* R-3m Bi3Se4(0001) on Fd-3m Si(111): ML-r2SCAN+rVV10 with HSE06 band edges (remark: this method failed a lab check) electron barrier 0.52 eV
* TaB2(0001)/PbZrO3(001) Schottky contact: ML-r2SCAN+rVV10 with HSE06 band edges (remark: this method failed a lab check) electron barrier 0.42 eV
* Cr2AlC(0001)/SrAgP(10-10) Schottky contact: ML-r2SCAN+rVV10 with HSE06 band edges (remark: this method failed a lab check) electron barrier 1.01 eV
* Al(110)/LaScO3(100) Schottky contact: ML-r2SCAN+rVV10 with HSE06 band edges (remark: this method failed a lab check) electron barrier 1.85 eV
* SrSn2As2(0001)/CdTe(110) Schottky contact: ML-r2SCAN+rVV10 with HSE06 band edges (remark: this method failed a lab check) electron barrier 0.12 eV
* P21212 Pd7Se4(010) on Pnma Ca2GeO4(010): ML-r2SCAN+rVV10 with HSE06 band edges (remark: this method failed a lab check) electron barrier 2.15 eV
* Ti2GaN(0001)/Sr3SiO(010) Schottky contact, lattice match 2: ML-r2SCAN+rVV10 with HSE06 band edges (remark: this method failed a lab check) electron barrier 0.78 eV
* HfB2(10-11)/hexagonal MoS2(0001) Schottky contact: ML-r2SCAN+rVV10 with HSE06 band edges (remark: this method failed a lab check) electron barrier 0.46 eV
* Cmcm YSi(111) on P-6m2 InSe(0001): ML-r2SCAN+rVV10 with HSE06 band edges (remark: this method failed a lab check) electron barrier -0.04 eV
* R-3m PdCoO2(01-15) on P63mc BeO(10-10): ML-r2SCAN+rVV10 with HSE06 band edges (remark: this method failed a lab check) electron barrier 5.58 eV
* A15 W(100)/YF2(110) (P4_2/mnm) Schottky contact: ML-r2SCAN+rVV10 with HSE06 band edges (remark: this method failed a lab check) electron barrier 1.40 eV
* Pd(110)/rhombohedral CuAlO2(01-12) Schottky contact: ML-r2SCAN+rVV10 with HSE06 band edges (remark: this method failed a lab check) electron barrier 1.90 eV
* Bi(0001)/Rb2S(111) Schottky contact: ML-r2SCAN+rVV10 with HSE06 band edges (remark: this method failed a lab check) electron barrier 2.16 eV
* P63/mmc Os(10-10) on Fm-3m BaO(100): ML-r2SCAN+rVV10 with HSE06 band edges (remark: this method failed a lab check) electron barrier 0.64 eV
* Ti2O(01-11)/Zn3Mo2O9(001) Schottky contact: ML-r2SCAN+rVV10 with HSE06 band edges (remark: this method failed a lab check) electron barrier 1.01 eV
* P63/mmc Ti3Al(0001) on I41/amd TiO2(112): ML-r2SCAN+rVV10 with HSE06 band edges (remark: this method failed a lab check) electron barrier 0.14 eV
* TiSi2(010) (Fddd)/Ba3P2O8(0001) Schottky contact: ML-r2SCAN+rVV10 with HSE06 band edges (remark: this method failed a lab check) electron barrier 3.72 eV
* HoHg(111)/AgGaTe2(101) Schottky contact: ML-r2SCAN+rVV10 with HSE06 band edges (remark: this method failed a lab check; 4f levels left out) electron barrier 0.28 eV
* Bi(01-12)/NiSi3P4(100) Schottky contact: ML-r2SCAN+rVV10 with HSE06 band edges (remark: this method failed a lab check) electron barrier 0.60 eV
* C2/m NbSb2(10-1) on Pnma CaSnO3(001): ML-r2SCAN+rVV10 with HSE06 band edges (remark: this method failed a lab check) electron barrier 0.54 eV
* Ta(110)/ZnRh2O4(111) Schottky contact: ML-r2SCAN+rVV10 with HSE06 band edges (remark: this method failed a lab check) electron barrier 0.79 eV
* YNi2(111)/GeSe(100) Schottky contact: ML-r2SCAN+rVV10 with HSE06 band edges (remark: this method failed a lab check) electron barrier 0.35 eV
* Ta2C(10-10)/KTaO3(110) Schottky contact, lattice match 2: ML-r2SCAN+rVV10 with HSE06 band edges (remark: this method failed a lab check) electron barrier -0.22 eV
* NiAl(110)/Sm2O2S(01-11) Schottky contact: ML-r2SCAN+rVV10 with HSE06 band edges (remark: this method failed a lab check; 4f levels left out) electron barrier 1.35 eV
* PdHg(101)/cubic SrZrO3(110) Schottky contact: ML-r2SCAN+rVV10 with HSE06 band edges (remark: this method failed a lab check) electron barrier 1.86 eV
* NiAl(111)/BiTaO4(010) Schottky contact: ML-r2SCAN+rVV10 with HSE06 band edges (remark: this method failed a lab check) electron barrier 1.34 eV
* P4/mbm Nb3B2(100) on P3121 Se(10-10): ML-r2SCAN+rVV10 with HSE06 band edges (remark: this method failed a lab check) electron barrier 1.10 eV
* Fm-3m LaS(100) on P-3m1 La2O3(0001): ML-r2SCAN+rVV10 with HSE06 band edges (remark: this method failed a lab check) electron barrier 0.83 eV
* Ba2Nb5O9(001)/CaS(100) Schottky contact: ML-r2SCAN+rVV10 with HSE06 band edges (remark: this method failed a lab check) electron barrier 1.35 eV
* Bi4Se3(0001)/GeO2(10-10) (P3_221) Schottky contact: ML-r2SCAN+rVV10 with HSE06 band edges (remark: this method failed a lab check) electron barrier 1.60 eV
* Ag(110)/Sn2S3(001) Schottky contact: ML-r2SCAN+rVV10 with HSE06 band edges (remark: this method failed a lab check) electron barrier 0.35 eV
* P63/mmc Ti3AlC2(0001) on P2/c ScTaO4(110): ML-r2SCAN+rVV10 with HSE06 band edges (remark: this method failed a lab check) electron barrier 0.92 eV